Neural-network predictions (not simulated directly):

Within ML-HSE, S on Sn's site in AgScSnS3 (space group Cmcm) (remark: further charges may be stable) is found to have a (+1/0) thermodynamic transition level above the valence band edge of 0.13 eV.

Within ML-r2SCAN with HSE06 band edges, Sr on P's site in Sr2PaP3 (space group C2/c) (remark: further charges may be stable) is found to have a (+1/0) thermodynamic transition level above the valence band edge of 1.08 eV.

A F-for-Se substitution in AsGeSe (space group Pnna, No. 52) was studied in ML-r2SCAN+rVV10 with HSE06 band edges (remark: further charges may be stable), where its (+1/0) thermodynamic transition level above the valence band edge equals 1.20 eV.

A F-for-O substitution in BaO3Sr2 (space group Immm, No. 71) was studied in ML-r2SCAN with HSE06 band edges (remark: further charges may be stable), where its (+1/0) thermodynamic transition level above the valence band edge equals 3.95 eV.

Within ML-r2SCAN with HSE06 band edges, a Mn-for-Zn substitution in SeZn (space group P6_3mc, No. 186) (remark: further charges may be stable) is found to have a (+1/0) thermodynamic transition level above the valence band edge of 0.01 eV.

A P monovacancy in Na4P12Sr3 (space group Cmcm, No. 63) was studied in ML-DD-RSH-CAM (remark: further charges may be stable), where its (+1/0) thermodynamic transition level above the valence band edge equals 1.98 eV.

Within ML-HSE, a Cl-for-O substitution in LuO4P (space group I4_1/amd, No. 141) (remark: further charges may be stable) is found to have a (+1/0) thermodynamic transition level above the valence band edge of 4.91 eV.

Within ML-r2SCAN with HSE06 band edges, a Ge monovacancy in BaGeN2 (space group C2/c, No. 15) (remark: further charges may be stable) is found to have a (+1/0) thermodynamic transition level above the valence band edge of 1.87 eV.

Interstitial S in CaMn2S3 (space group P41212) was studied in ML-HSE (remark: further charges may be stable), where its (+1/0) thermodynamic transition level above the valence band edge equals 0.34 eV.

Within ML-DD-RSH-CAM, an O monovacancy in MoO5V2 (space group P-1, No. 2) (remark: further charges may be stable) is found to have a (+1/0) thermodynamic transition level above the valence band edge of 1.25 eV.

An O interstitial in C22H10O4 (space group P-1, No. 2) was studied in ML-r2SCAN with HSE06 band edges (remark: further charges may be stable), where its (+1/0) thermodynamic transition level above the valence band edge equals 0.38 eV.

Within ML-r2SCAN+rVV10 with HSE06 band edges, Tm on Ag's site in Ag2GaAlTe4 (space group I-4) (remark: further charges may be stable; 4f levels left out) is found to have a (+1/0) thermodynamic transition level above the valence band edge of 1.34 eV.

A Se-for-As substitution in AsGa (space group P6_3mc, No. 186) was studied in ML-r2SCAN with HSE06 band edges (remark: further charges may be stable), where its (+1/0) thermodynamic transition level above the valence band edge equals 1.33 eV.

A Te-for-Sb substitution in Bi3S6Sb (space group Pmc2_1, No. 26) was studied in ML-r2SCAN with HSE06 band edges (remark: further charges may be stable), where its (+1/0) thermodynamic transition level above the valence band edge equals 1.45 eV.

An I monovacancy in AsI6Li (space group R-3, No. 148) was studied in ML-DD-RSH-CAM (remark: further charges may be stable), where its (+1/0) thermodynamic transition level above the valence band edge equals 1.01 eV.

A Br-for-Se substitution in AgScSe2 (space group P-3m1, No. 164) was studied in ML-HSE (remark: further charges may be stable), where its (+1/0) thermodynamic transition level above the valence band edge equals 1.46 eV.

An O monovacancy in GaO3Sc (space group Pnma, No. 62) was studied in ML-HSE (remark: further charges may be stable), where its (+1/0) thermodynamic transition level above the valence band edge equals 3.55 eV.

An I-for-O substitution in CdNiO2 (space group R-3m, No. 166) was studied in ML-r2SCAN with HSE06 band edges (remark: further charges may be stable), where its (+1/0) thermodynamic transition level above the valence band edge equals 2.12 eV.

An In interstitial in InSb (space group P6_3mc, No. 186) was studied in ML-DD-RSH-CAM (remark: further charges may be stable), where its (+1/0) thermodynamic transition level above the valence band edge equals 0.44 eV.

A Si-for-Al substitution in AlBeO7Sc3 (space group P6_3, No. 173) was studied in ML-HSE (remark: further charges may be stable), where its (+1/0) thermodynamic transition level above the valence band edge equals 5.22 eV.

Within ML-r2SCAN with HSE06 band edges, an O interstitial in Li5O5P (space group C2/m, No. 12) (remark: further charges may be stable) is found to have a (+1/0) thermodynamic transition level above the valence band edge of 0.87 eV.

H vacancy in SnBr4·5H2O (space group C2/c) was studied in ML-r2SCAN with HSE06 band edges (remark: further charges may be stable), where its (+1/0) thermodynamic transition level above the valence band edge equals 1.12 eV.

A Sb monovacancy in Ag2Mg5Sb4 (space group I-42m, No. 121) was studied in ML-r2SCAN+rVV10 with HSE06 band edges (remark: further charges may be stable), where its (+1/0) thermodynamic transition level above the valence band edge equals 0.51 eV.

Within ML-r2SCAN+rVV10 with HSE06 band edges, a Ni-for-Mg substitution in MgTe2Zn (space group I-42d, No. 122) (remark: further charges may be stable) is found to have a (+1/0) thermodynamic transition level above the valence band edge of 0.18 eV.

Within ML-DD-RSH-CAM, Cl on S's site in IrPS (space group P213) (remark: further charges may be stable) is found to have a (+1/0) thermodynamic transition level above the valence band edge of 2.22 eV.

Within ML-r2SCAN with HSE06 band edges, S on P's site in SrGaP (space group Pnma) (remark: further charges may be stable) is found to have a (+1/0) thermodynamic transition level above the valence band edge of 0.31 eV.

Within ML-DD-RSH-CAM, Cu on the Zn site in Cu7KO9S2Zn3 (space group P-1, No. 2) (remark: further charges may be stable) is found to have a (+1/0) thermodynamic transition level above the valence band edge of 0.87 eV.

A Zr interstitial in O4TiZr (space group P2/c, No. 13) was studied in ML-r2SCAN with HSE06 band edges (remark: further charges may be stable), where its (+1/0) thermodynamic transition level above the valence band edge equals 4.10 eV.

Within ML-r2SCAN with HSE06 band edges, Mg on Al's site in SrAlSiN3 (space group Pmc21) (remark: further charges may be stable) is found to have a (+1/0) thermodynamic transition level above the valence band edge of 0.19 eV.

Within ML-HSE, interstitial Li in Ti3O3N2 (space group Cmcm) (remark: further charges may be stable) is found to have a (+1/0) thermodynamic transition level above the valence band edge of 2.81 eV.

Within ML-HSE, Sn on the Mn site in Mn2O4Sn (space group C2/m, No. 12) (remark: further charges may be stable) is found to have a (+1/0) thermodynamic transition level above the valence band edge of 1.80 eV.

Cu on Mg's site in HgMg2O3 (space group Fdd2) was studied in ML-HSE (remark: further charges may be stable), where its (+1/0) thermodynamic transition level above the valence band edge equals 0.66 eV.